Machine-learning estimates, not calculations

Compound, Symmetry, Case, Functional, Result
monoclinic Ga2O3, -, F in place of one O atom paired with a Zr atom occupying a Ga site, ML-estimated HSE06, binding energy (positive if they attract) (Fermi level at mid-gap) -0.62 eV
alpha-quartz SiO2, P3221, Na_Si substitutional defect and F occupying one O site on neighbouring sites, surrogate HSE06, binding energy for all-neutral constituents 7.05 eV
diamond cubic Si, Fd-3m, nearest-neighbor pair of substitutional sodium on the silicon sublattice and arsenic in place of one silicon atom, ML-predicted HSE06, binding energy (positive if they attract) (As_Si(+1) + Na_Si(-1) → As_Si–Na_Si(0)) 1.19 eV
monoclinic HfO2, P21/c, nearest-neighbour pair of substitutional Na on the Hf site and a vacant O site, ML-predicted HSE06, binding energy (positive if they attract) (Na_Hf(-1) + v_O(+2) → Na_Hf–v_O(+1)) 1.58 eV